Learned estimates of DFT results.

compound	space group	method	result
GeSeO	#24	ML-r2SCAN	ε_elec from r2SCAN 4.8
Ba9Cu3As2P	#2	ML-r²SCAN+rVV10	bulk modulus 20 GPa